ML estimates for known or invented materials (not first-principles results).

compound; space group; method; result
NH4Al(SO4)2·2H2O; P1, No. 1; ML-r2SCAN+U+rVV10; hole effective mass m_h* 14 m_0
CsTlCoBr4; P21/m; ML-r2SCAN+U+rVV10; hole effective mass m_h* 2.7 m_0
SrYMgTaO6; P21; ML-r2SCAN; hole effective mass m_h* 5 m_0
LaGdSc2Cu4O8; P-3m1; ML-r2SCAN; hole effective mass m_h* 5 m_0
BiInSn2S5; Cmc21, No. 36; ML-r2SCAN+rVV10; hole effective mass m_h* 0.9 m_0
Al2CO; P63mc, No. 186; ML-r2SCAN+rVV10, averaged at 300 K; average effective mass of holes 1.2 m_0
H6Hf2O7; P-1, No. 2; ML-r2SCAN; hole effective mass m_h* 6 m_0
BaLaNbO5; P21/c, No. 14; ML-r2SCAN+rVV10; hole effective mass m_h* 5 m_0
FrInP2S7; P1, No. 1; ML-r2SCAN; hole effective mass m_h* 2.7 m_0
CsUO3F; P21/m, No. 11; ML-r2SCAN; hole effective mass m_h* 6 m_0
KNa6BiO6; R-3m, No. 166; ML-r2SCAN; hole effective mass m_h* 8 m_0
KCdSbBr6; P312, No. 149; ML-r2SCAN+rVV10; hole effective mass m_h* 6 m_0
K7SrBi2B15O30; R32, No. 155; ML-r2SCAN; hole effective mass m_h* 2.3 m_0
Al2Cr2Ag6F17; R3; ML-r2SCAN+rVV10, averaged at 300 K; average effective mass of holes 18 m_0
MgWO4; I41/amd, No. 141; ML-r2SCAN; hole effective mass m_h* 3 m_0
Ra3Hf2Se7; I4/mmm; ML-r2SCAN+rVV10; hole effective mass m_h* 1.1 m_0
VPH2O4; R3m, No. 160; ML-r2SCAN+U+rVV10; hole effective mass m_h* 5 m_0
LaSb3Te6; P21/m; ML-r2SCAN+rVV10; hole effective mass m_h* 0.8 m_0
ZnAu2F8; C2/m, No. 12; ML-r2SCAN+rVV10; hole effective mass m_h* 3 m_0
SrZr3CS5; Pnma, No. 62; ML-r2SCAN; hole effective mass m_h* 1.0 m_0
SrFe3(VO4)3; Imma, No. 74; ML-r2SCAN+U; hole effective mass m_h* 16 m_0
Sr2BaAs2; Ibam; ML-r2SCAN+rVV10; hole effective mass m_h* 0.5 m_0
Ba2LaGaS5; P-1; ML-r2SCAN+rVV10; hole effective mass m_h* 1.4 m_0
RaP6H5; Fmm2, No. 42; ML-r2SCAN; hole effective mass m_h* 1.4 m_0